Estimated by a model fitted to DFT

ML-estimated r²SCAN+rVV10 run on Ta5Ge3(110)/Li2CN2(101) junction (remark: this method failed a lab check: work of separation) finished: work of separation = 1.59 J m-2
ML-estimated r²SCAN+rVV10 run on ThS2(011)/GaF3(10-14) junction finished: work of separation = 1.61 J m-2
ML-estimated r²SCAN+rVV10 run on ScSi(111)/Er(10-10) junction finished: work of separation = 2.38 J m-2
ML-estimated r²SCAN+rVV10 run on TaO2(100)/Pt2B(10-10) junction finished: work of separation = 1.78 J m-2
ML-estimated r²SCAN+rVV10 run on P6/mmm ScB2(0001) on P-3m1 CaZn2As2(0001) (remark: this method failed a lab check: work of separation) finished: work of separation = 2.2 J m-2
ML-estimated r²SCAN+rVV10 run on GeS(001)/tetragonal HfO2(001) junction finished: work of separation = 0.41 J m-2
ML-estimated r²SCAN+rVV10 run on Ni2In3(01-11)/CdZnTe2(001) [zincblende (100)] junction (remark: this method failed a lab check: work of separation) finished: work of separation = 0.92 J m-2
ML-estimated r²SCAN+rVV10 run on TiSi2(010) (Fddd)/SnWO4(010) junction (remark: this method failed a lab check: work of separation) finished: work of separation = 0.77 J m-2
ML-estimated r²SCAN+rVV10 run on ZnGa2O4(110)/Ge3N4(10-10) junction finished: work of separation = 2.57 J m-2
ML-estimated r²SCAN+rVV10 run on TiSi2(001) (Fddd)/RbHoSe2(0001) junction (remark: this method failed a lab check: work of separation) finished: work of separation = 0.28 J m-2
ML-estimated r²SCAN+rVV10 run on P6/mmm TiB2(10-11) on Fm-3m Co2FeSi(100) finished: work of separation = 4.38 J m-2
ML-estimated r²SCAN+rVV10 run on Nb2GaC(0001)/HoTl(100) junction finished: work of separation = 3.5 J m-2
ML-estimated r²SCAN+rVV10 run on CoAl(110)/YSi(010) interface (remark: this method has passed no lab check, and failed one on pairs that react) finished: work of separation = 2.46 J m-2
ML-estimated r²SCAN+rVV10 run on CuAlS2(101)/cubic C(111) junction finished: work of separation = 2.25 J m-2
ML-estimated r²SCAN+rVV10 run on Ni(110)/fcc Co(100) junction finished: work of separation = 4.49 J m-2
ML-estimated r²SCAN+rVV10 run on LaMg(110)/cubic CdS(110) junction (remark: this method failed a lab check: work of separation) finished: work of separation = 1.96 J m-2
ML-estimated r²SCAN+rVV10 run on Li(110)/BeAl2O4(100) interface (remark: this method failed a lab check: a work of adhesion's change between two substrates) finished: work of separation = 2.08 J m-2
ML-estimated r²SCAN+rVV10 run on Sc(0001) on Nb2C(0001) (anti-CdI2 structure) (remark: this method has passed no lab check, and failed one on pairs that react) finished: work of separation = 3.93 J m-2
ML-estimated r²SCAN+rVV10 run on SrH2(001)/Cu2CdSiSe4(010) junction finished: work of separation = 0.97 J m-2
ML-estimated r²SCAN+rVV10 run on Ccce AuSn4(001) on Fm-3m Ir(100) finished: work of separation = 3.51 J m-2
ML-estimated r²SCAN+rVV10 run on InTe(100)/TlSe(211) junction (remark: this method failed a lab check: work of separation) finished: work of separation = 0.52 J m-2
ML-estimated r²SCAN+rVV10 run on Cr5B3(112)/Pd3S(110) junction finished: work of separation = 3.99 J m-2
ML-estimated r²SCAN+rVV10 run on Pm-3n Nb3Sn(110) on Fd-3m Gd2Sn2O7(110) (remark: this method failed a lab check: work of separation) finished: work of separation = 2.78 J m-2
ML-estimated r²SCAN+rVV10 run on Pm-3m CsAu(110) on I-42m Cu2HgSiTe4(110) finished: work of separation = 0.67 J m-2
ML-estimated r²SCAN+rVV10 run on Rh(001)/KMgF3(110) interface (remark: this method failed a lab check: a work of adhesion's change between two substrates) finished: work of separation = 0.71 J m-2
ML-estimated r²SCAN+rVV10 run on MoSi2(110)/Sr3P2O8(0001) junction (remark: this method failed a lab check: work of separation) finished: work of separation = 0.63 J m-2
ML-estimated r²SCAN+rVV10 run on Mo3B2(201)/ZrSi2(010) junction finished: work of separation = 3.96 J m-2
ML-estimated r²SCAN+rVV10 run on I4/mmm La2O2Te(103) on Immm Na2PtO2(001) finished: work of separation = 1.01 J m-2
ML-estimated r²SCAN+rVV10 run on Ba2PdF6(100)/CaS(100) junction finished: work of separation = 0.89 J m-2
ML-estimated r²SCAN+rVV10 run on ScRh3(110)/MgSe2(100) junction (remark: this method failed a lab check: work of separation) finished: work of separation = 2.52 J m-2
ML-estimated r²SCAN+rVV10 run on Cu(001)/TaB(101) interface (remark: this method has passed no lab check, and failed one on pairs that react) finished: work of separation = 3.65 J m-2
ML-estimated r²SCAN+rVV10 run on P63/mmc Cd(0001) on P63/mmc Lu(0001) finished: work of separation = 2.17 J m-2